Estimates, from a fitted model

# ML-estimated Debye temperature [K]; ML-estimated energy of formation [eV/atom]; ML-estimated bulk modulus [GPa]; ML-estimated heat conductivity [W/(cm K)]
TmHfZrNbV 197, -0.07, 89, 0.131
Al$_2$Pb 211, 0.10, 52, 0.305
LaRh$_4$P$_{12}$ 512, -0.73, 162, 0.074
Fe$_{0.85}$Ga$_{0.15}$ 402, -0.08, 144, 0.290
Gd$_2$Cd$_3$Cu$_9$P$_7$ 283, -0.48, 98, 0.056
PrBiSSeO 216, -1.80, 66, 0.0121
PdSb$_5$ 205, -0.19, 66, 0.144
Ni0.04Fe0.96F2 428, -2.46, 101, 0.0399
LaGe$_2$Al$_4$Ni 400, -0.57, 88, 0.194
Nd$_3$B$_{11}$O$_{21}$ 610, -3.03, 136, 0.0458
Cu3Al2Si3O12 686, -2.55, 165, 0.053
Ba$_2$CuO$_3$ 334, -2.25, 95, 0.0199
BaGa9Pt2 251, -0.50, 84, 0.204
Nb$_{0.81}$Mo$_{0.19}$B$_2$ 840, -0.67, 287, 0.68
YZrMn$_4$ 351, -0.19, 104, 0.0415
Au0.14Pd0.86Te2 207, -0.28, 62, 0.142
Ca$_3$NiSnTe$_5$ 214, -1.11, 41.9, 0.0081
Na$_2$CuAs 271, -0.41, 33.2, 0.0201
Ti0.7424Zr0.1856Al1.048W0.024 505, -0.43, 110, 0.228
Mn$_4$NSi$_3$ 575, -0.37, 161, 0.062
KBi 127, -0.44, 16.6, 0.0420
GdNi2As2 287, -0.84, 106, 0.162
Pd0.1O0.9Te2 181, -0.50, 29.8, 0.0183
Nd3AlZrVGa 239, -0.35, 63, 0.0167
YbCo$_{2.1}$Ni$_{0.9}$Al$_{9.23}$ 485, -0.45, 110, 0.194
Re7Mg3 313, 0.04, 217, 0.218
WO2.85F0.15 (space group Pm-3m) 391, -2.20, 145, 0.056
Ti7Mg3 414, 0.01, 80, 0.169
Ti$_{0.82}$Ta$_{0.1}$Al$_{0.972}$Ga$_{0.108}$ 509, -0.42, 116, 0.238
Nd$_2$Nb$_3$Rh$_{22}$ 357, -0.27, 213, 0.230
Rh3Si7 515, -0.48, 178, 0.150
SmMn$_2$ 251, -0.07, 67, 0.0290